Q: What does ML-r²SCAN+U give for Ce2SeF4 (R-3m) (at 300 K)?
A: The lattice thermal conductivity κ_pure of isotopically pure material is 2.56 W m-1 K-1.

Q: What does ML-DFT (r2SCAN) give for Ca₂LaNbO₆ (P1̄, #2) (temperature: 300)?
A: The isotope-pure κ_ph at T = 300 K, averaged over directions (BTE, r2SCAN) is 2.21 W m-1 K-1.

Task: estimate the ML-r²SCAN+rVV10 result for Na₂MnS₃ (C2/m, #12).
Answer: isotope-pure κ_ph at T = 300 K, averaged over directions (BTE, r2SCAN) 3.5 W m-1 K-1

Task: estimate the ML-r²SCAN+rVV10 result for Ge₂Te₃ (P1̄, #2) (at 300 K).
Answer: lattice thermal conductivity κ_pure of isotopically pure material 0.50 W m-1 K-1

Task: estimate the ML-DFT (r2SCAN) result for MgZn₂MnS₄ (I4̄2m, #121) (temperature: 300).
Answer: isotope-pure κ_ph at T = 300 K, averaged over directions (BTE, r2SCAN) 17.3 W m-1 K-1

Task: estimate the ML-DFT (r2SCAN) result for Gd₂Si₂O₇ (P4₁2₁2, #92) (at 300 K).
Answer: lattice thermal conductivity κ_pure of isotopically pure material 4.3 W m-1 K-1

Q: What does ML-DFT (r2SCAN) give for PmCrO₃ (Pnma, #62) (at 300 K)?
A: The lattice thermal conductivity κ_pure of isotopically pure material is 8.9 W m-1 K-1.

Q: What does ML-DFT (r2SCAN) give for Cu₂MgO₄ (P2/m, #10) (temperature: 300)?
A: The isotope-pure κ_ph at T = 300 K, averaged over directions (BTE, r2SCAN) is 22.1 W m-1 K-1.

Q: What does ML-r²SCAN+rVV10 give for HgCdSi₂As₄ (P222₁, #17) (at 300 K)?
A: The lattice thermal conductivity κ_pure of isotopically pure material is 2.03 W m-1 K-1.

Q: What does ML-DFT (r2SCAN) give for Sr₃PbO₄ (Pmn2₁, #31)?
A: The isotope-pure κ_ph at T = 300 K, averaged over directions (BTE, r2SCAN) is 3.4 W m-1 K-1.

Task: estimate the ML-r²SCAN+rVV10 result for CaScCH (P63mc) (temperature: 300).
Answer: isotope-pure κ_ph at T = 300 K, averaged over directions (BTE, r2SCAN) 13.3 W m-1 K-1

Q: What does ML-DFT (r2SCAN) give for Y₆Lu₉Sc₅O₃₀ (P6₃/mmc, #194) (at 300 K)?
A: The lattice thermal conductivity κ_pure of isotopically pure material is 5.1 W m-1 K-1.

Task: estimate the ML-DFT (r2SCAN) result for Pb₂Sc₄HfO₁₂ (P1, #1) (at 300 K).
Answer: lattice thermal conductivity κ_pure of isotopically pure material 5.2 W m-1 K-1

Q: What does ML-DFT (r2SCAN) give for Al₃Ge₂Sb₃ (R3m, #160) (at 300 K)?
A: The lattice thermal conductivity κ_pure of isotopically pure material is 34 W m-1 K-1.

Task: estimate the ML-r²SCAN+rVV10 result for CdHgTe2 (Pmn21) (at 300 K).
Answer: lattice thermal conductivity κ_pure of isotopically pure material 0.63 W m-1 K-1

Task: estimate the ML-DFT (r2SCAN) result for Ba₂As₂S₅ (P2₁/c, #14) (at 300 K).
Answer: lattice thermal conductivity κ_pure of isotopically pure material 0.98 W m-1 K-1

Q: What does ML-DFT (r2SCAN) give for NaBiS₂ (C2, #5) (at 300 K)?
A: The lattice thermal conductivity κ_pure of isotopically pure material is 1.17 W m-1 K-1.

Q: What does ML-r²SCAN+rVV10 give for LaAgSnTe₁₇Se₁₅ (F4̄3m, #216) (at 300 K)?
A: The lattice thermal conductivity κ_pure of isotopically pure material is 0.35 W m-1 K-1.

Q: What does ML-DFT (r2SCAN) give for SrNd₂ZnO₅ (I4/mcm, #140) (at 300 K)?
A: The lattice thermal conductivity κ_pure of isotopically pure material is 2.60 W m-1 K-1.

Q: What does ML-r²SCAN+rVV10 give for UP₂Se₆ (P4₂/m, #84) (at 300 K)?
A: The lattice thermal conductivity κ_pure of isotopically pure material is 1.25 W m-1 K-1.

Task: estimate the ML-r²SCAN+rVV10 result for Be₃In₆Te₈Se₄ (P4₁, #76).
Answer: isotope-pure κ_ph at T = 300 K, averaged over directions (BTE, r2SCAN) 1.89 W m-1 K-1

Task: estimate the ML-DFT (r2SCAN) result for RbCaSnAs3 (P63/mmc) (at 300 K).
Answer: lattice thermal conductivity κ_pure of isotopically pure material 2.07 W m-1 K-1

Q: What does ML-r²SCAN+rVV10 give for In₂SiTe (I4̄2d, #122) (at 300 K)?
A: The lattice thermal conductivity κ_pure of isotopically pure material is 6.3 W m-1 K-1.

Task: estimate the ML-DFT (r2SCAN) result for Tl₃GaSbP₁₅ (Pm, #6).
Answer: isotope-pure κ_ph at T = 300 K, averaged over directions (BTE, r2SCAN) 0.75 W m-1 K-1